Formula  Symmetry  Theory  Valence-band spin-splitting coefficient α [eV Å]
SnGeSi$_{2}$  I$\bar{4}$2d  ML-r²SCAN + SOC  0.0889
Ba$_{3}$SeS$_{2}$  P$\bar{3}$m1  ML-r²SCAN + SOC  0.0000
SnCs$_{3}$P  P2$_{1}$/c  ML-r²SCAN + SOC  0.0000
C$_{30}$H$_{8}$Cl$_{10}$N$_{4}$  P$\bar{1}$  ML-r²SCAN + SOC  0.0000
Ca$_{2}$Ni$_{5}$Ge$_{8}$O$_{24}$H$_{2}$  C2/m  ML-r²SCAN + SOC  0.0000
TlGePCl$_{6}$  P312  ML-r²SCAN + SOC  0.0692
PbRb$_{3}$Cl$_{5}$  Pnma  ML-r²SCAN + SOC  0.0000
Nb$_{8}$SnSr$_{3}$O$_{24}$  P$\bar{1}$  ML-r²SCAN + SOC  0.0000
ThFr$_{2}$Br$_{6}$  Fm$\bar{3}$m  ML-r²SCAN + SOC  0.0000
GaTlTeSe  R3m  ML-r²SCAN + SOC  0.5484
Cu$_{3}$Sc$_{4}$MgYSe$_{10}$  R$\bar{3}$  ML-r²SCAN + SOC  0.0000
PbCu4S3  Cmcm  ML-r²SCAN + SOC  0.0000
SrGeB$_{2}$O$_{6}$  R$\bar{3}$  ML-r²SCAN + SOC  0.0000
NaRhO2  R-3m  ML-r²SCAN + SOC  0.0000
C20H11ClSb2O2  P21/c  ML-r²SCAN + SOC  0.0000
In$_{2}$Tl$_{2}$ScMg$_{2}$Br$_{15}$  P1  ML-r²SCAN + SOC  0.1388